ML-r²SCAN+rVV10 gives Li4ZnP2 (R3m) a net magnetic moment of 0.000 μB per atom.